Surrogate-model predictions

Crystal	Symmetry	System	Method	Result
GaN	-	(Ba_{Ga}–H_{i}) defect complex	ML-estimated HSE06	complex binding energy for Ba_{Ga} (q = +1) + H_{i} (q = +1) ⇌ (Ba_{Ga}-H_{i}) (q = +2) (isolated defects minus complex) 0.55 eV
theta-Al2O3	-	(C_{O}–V_{Al}) defect complex	ML-HSE06	complex binding energy for C_{O} (q = +2) + V_{Al} (q = -1) ⇌ (C_{O}-V_{Al}) (q = +1) (isolated defects minus complex) 6.39 eV
bixbyite In2O3	Ia-3	Cl on O's site next to P on O's site	ML-HSE06	complex binding energy for EF = Ev + Eg/2 (isolated defects minus complex) -0.84 eV
monoclinic HfO2	-	(Li_{Hf}–Re_{Hf}) defect complex	ML-predicted HSE06	complex binding energy for neutral defects (isolated defects minus complex) 6.07 eV
ZnO	-	(P_{O}–Sn_{Zn}) defect complex	estimated HSE06	complex binding energy for neutral defects (isolated defects minus complex) 2.49 eV
HfZrO4	Pc	(Li_{Zr}–Y_{Zr}) defect complex, atomically ordered alloy	estimated HSE06	complex binding energy for Li_{Zr} (q = +1) + Y_{Zr} (q = 0) ⇌ (Li_{Zr}-Y_{Zr}) (q = +1) (isolated defects minus complex) 1.1 eV
4H-SiC	P63mc	S on Si's site next to Sn on Si's site	estimated HSE06	complex binding energy for neutral defects (isolated defects minus complex) 0.16 eV
α-quartz SiO2	P3221	As on Si's site next to Cu on Si's site	surrogate HSE06	complex binding energy for n-type limit, EF = Ec (isolated defects minus complex) -1.32 eV
AlN	-	(Zn_{Al}–Zn_{Al}) defect complex	estimated HSE06	complex binding energy for p-type limit, EF = Ev (isolated defects minus complex) 0.06 eV
wurtzite BeO	P63mc	In on Be's site next to interstitial K	surrogate HSE06	complex binding energy for In_{Be} (q = +1) + K_{i} (q = +1) ⇌ (In_{Be}-K_{i}) (q = +2) (isolated defects minus complex) -0.74 eV
cubic BN	-	(Ta_{B}–V_{N}) defect complex	estimated HSE06	complex binding energy for Ta_{B} (q = 0) + V_{N} (q = -1) ⇌ (Ta_{B}-V_{N}) (q = -1) (isolated defects minus complex) 5.85 eV
2H-WS2	P63/mmc	Nb on W's site next to interstitial Na	ML-predicted HSE06	complex binding energy for EF = Ev + Eg/2 (isolated defects minus complex) 0.46 eV
diamond (C)	-	(B_{C}–Si_{C}) defect complex	ML-predicted HSE06	complex binding energy for p-type limit, EF = Ev (isolated defects minus complex) 0.58 eV
sinoite (Si2N2O)	-	(La_{Si}–Zr_{Si}) defect complex	surrogate HSE06	complex binding energy for La_{Si} (q = 0) + Zr_{Si} (q = 0) ⇌ (La_{Si}-Zr_{Si}) (q = 0) (isolated defects minus complex) 0.52 eV
CuAu-I ordered InGaAs2	-	(Ga_{As}–Co_{i}) defect complex, atomically ordered alloy	ML-HSE06	complex binding energy for Ga_{As} (q = -1) + Co_{i} (q = +1) ⇌ (Ga_{As}-Co_{i}) (q = 0) (isolated defects minus complex) 1.19 eV
GaAs	-	(Ge_{Ga}–Na_{Ga}) defect complex	ML-predicted HSE06	complex binding energy for neutral defects (isolated defects minus complex) 1.65 eV